- Li2TeO4 [R-3c]: ML-DFT (r2SCAN) compression modulus 87 GPa
- MgS/ZnxMg1−xTe (x = 0.3125) heterojunction on a (110) ZnTe substrate: ML-HSE06 with spin–orbit coupling (remark: this method failed a lab check) CBM of Zn0.3125Mg0.6875Te relative to MgS 0.58 eV
- Pm-3m CsBr(110) on C2/c LiTa3O8(110): ML-r2SCAN+rVV10 with HSE06 band edges VBM of CsBr relative to LiTa3O8 1.55 eV
- Ta3Al2InGa2Os4 [Immm, no. 71]: ML-DFT (r2SCAN) G 112 GPa
- Sb [R-3m], dilute Sc solute: ML-r2SCAN+rVV10 enthalpy of dissolution of the solute from its elemental form -0.68 eV
- V3Ga/a-HfO2 stack, with 7 interfacial O atoms per nm²: ML-DFT (r2SCAN) (remark: a learned potential made the glass; this method failed a lab check) Φm,eff 4.28 eV
- NiMo2Ge2C [P4/mmm]: ML-DFT (r2SCAN) ρ(300 K) 43.0 micro-ohm cm
- Ti2N on GaN(000-1): ML-DFT (r2SCAN) interface energy per unit area -0.05 J/m^2